a film of a-LaNdO3 on Si was studied in ML-r2SCAN with hybrid band edges (remark: a learned potential made the glass; this method failed a lab check; 4f levels left out), where its electron injection barrier equals 1.70 eV.
amorphous Lu0.8Si0.2O0.97N0.42 on monolayer WS2 was studied in ML-r2SCAN with hybrid band edges (remark: a learned potential made the glass; this method failed a lab check), where its electron injection barrier equals 2.42 eV.
a film of a-Ta0.6Si0.4O2.3 on 1L-MoS2 was studied in ML-r2SCAN with hybrid band edges (remark: a learned potential made the glass; this method failed a lab check), where its electron injection barrier equals 1.33 eV.
Within ML-r2SCAN with hybrid band edges, amorphous Al0.8B0.2O1.5 on InP (remark: a learned potential made the glass; this method failed a lab check) is found to have an electron injection barrier of 3.30 eV.
Within ML-r2SCAN with hybrid band edges, a film of a-Ta0.8Ba0.2O2.2 on InGaAs2 (remark: a learned potential made the glass; this method failed a lab check) is found to have an electron injection barrier of 2.28 eV.
a film of a-TaO1.82N0.45 on InSb was studied in ML-r2SCAN with hybrid band edges (remark: a learned potential made the glass; this method failed a lab check), where its electron injection barrier equals 2.02 eV.
Within ML-r2SCAN with hybrid band edges, a film of a-Sn0.7La0.3O1.85 on Si (remark: a learned potential made the glass; this method failed a lab check) is found to have an electron injection barrier of -0.53 eV.
a film of a-Zr0.6Si0.4O2 on Si was studied in ML-r2SCAN with hybrid band edges (remark: a learned potential made the glass; this method failed a lab check), where its electron injection barrier equals 1.57 eV.
a film of a-Sn2La2O5 on 4H-SiC was studied in ML-r2SCAN with hybrid band edges (remark: a learned potential made the glass; this method failed a lab check), where its electron injection barrier equals -0.89 eV.
a film of a-B0.7Ga0.3Se1.29N0.14 on GaN was studied in ML-r2SCAN with hybrid band edges (remark: a learned potential made the glass; this method failed a lab check), where its electron injection barrier equals 1.83 eV.
Within ML-r2SCAN with hybrid band edges, amorphous Ta2Ti2O9 on InAlAs2 (remark: a learned potential made the glass; this method failed a lab check) is found to have an electron injection barrier of 0.66 eV.
Within ML-r2SCAN with hybrid band edges, amorphous Zr0.6Nd0.4O1.8 on monolayer WS2 (remark: a learned potential made the glass; this method failed a lab check; 4f levels left out) is found to have an electron injection barrier of 2.58 eV.